ML-r²SCAN+rVV10 predicts that RbCuThSe3 [Cmcm] has a mean electron effective mass of 1.00 electron masses.